Rough figures, taken from calculations and perturbed at random

With approximate hybrid DFT (HSE06), we obtain for the Li-Li pair (LiGa–LiGa) in wurtzite GaN (remark: Li_Ga–Li_Ga(-4) may not be converged) a binding energy (energy cost of separating the pair) for (Li<sub>Ga</sub>–Li<sub>Ga</sub>)<sup>4-</sup> formed from Li<sub>Ga</sub><sup>2-</sup> + Li<sub>Ga</sub><sup>2-</sup> of -1.73 eV.
Calculations on In on Hf's site next to Y on Hf's site in monoclinic HfO2 (P21/c) with approximate hybrid DFT (HSE06) (remark: the host may rearrange around In_Hf–Y_Hf(0)) yield a binding energy (energy cost of separating the pair) for (In<sub>Hf</sub>–Y<sub>Hf</sub>)<sup>0</sup> formed from In<sub>Hf</sub><sup>0</sup> + Y<sub>Hf</sub><sup>0</sup> of 0.67 eV.
With approximate hybrid DFT (HSE06), we obtain for the Te-vacancy pair (TeP–VP) in zincblende GaP (remark: Te_P–v_P can rearrange into a lower defect; v_P can rearrange into a lower defect) a binding energy (energy cost of separating the pair) for neutral pair from neutral constituents of 1.89 eV.
With approximate hybrid DFT (HSE06), we obtain for the As-C pair (As<sub>Si</sub>–C<sub>i</sub>) in 4H-SiC a binding energy (energy cost of separating the pair) for Fermi level at the valence band maximum of -1.18 eV.
With approximate hybrid DFT (HSE06), we obtain for the Ge-Fe pair (Ge<sub>Si</sub>–Fe<sub>i</sub>) in diamond cubic Si (Fd-3m, no. 227) a binding energy (energy cost of separating the pair) for (Ge<sub>Si</sub>–Fe<sub>i</sub>)<sup>+</sup> formed from Ge<sub>Si</sub><sup>0</sup> + Fe<sub>i</sub><sup>+</sup> of -0.12 eV.
Calculations on the B-N pair (BGe–NGe) in Ge-I with approximate hybrid DFT (HSE06) yield a binding energy (energy cost of separating the pair) for (B<sub>Ge</sub>–N<sub>Ge</sub>)<sup>0</sup> formed from B<sub>Ge</sub><sup>-</sup> + N<sub>Ge</sub><sup>+</sup> of -0.05 eV.
Calculations on the S-vacancy pair (SO–VSi) in alpha-quartz SiO<sub>2</sub> with approximate hybrid DFT (HSE06) (remark: S_O–v_Si(-4) may not be converged; v_Si(-4) may not be converged) yield a binding energy (energy cost of separating the pair) for (S<sub>O</sub>–V<sub>Si</sub>)<sup>4-</sup> formed from S<sub>O</sub><sup>0</sup> + V<sub>Si</sub><sup>4-</sup> of 1.7 eV.
With approximate hybrid DFT (HSE06), we obtain for the Mg-N pair (MgB–NB) in h-BN a binding energy (energy cost of separating the pair) for (Mg<sub>B</sub>–N<sub>B</sub>)<sup>0</sup> formed from Mg<sub>B</sub><sup>-</sup> + N<sub>B</sub><sup>+</sup> of 1.89 eV.
With approximate hybrid DFT (HSE06), we obtain for the Mg-vacancy pair (MgAl–VLa) in rhombohedral LaAlO<sub>3</sub> (R-3c, no. 167) (remark: the host may rearrange around Mg_Al–v_La(0)) a binding energy (energy cost of separating the pair) for (Mg<sub>Al</sub>–V<sub>La</sub>)<sup>0</sup> formed from Mg<sub>Al</sub><sup>0</sup> + V<sub>La</sub><sup>0</sup> of 2.12 eV.
Calculations on the Ga-Ta pair (GaZr–TaZr) in monoclinic ZrO<sub>2</sub> with approximate hybrid DFT (HSE06) yield a binding energy (energy cost of separating the pair) for (Ga<sub>Zr</sub>–Ta<sub>Zr</sub>)<sup>0</sup> formed from Ga<sub>Zr</sub><sup>-</sup> + Ta<sub>Zr</sub><sup>+</sup> of 1.01 eV.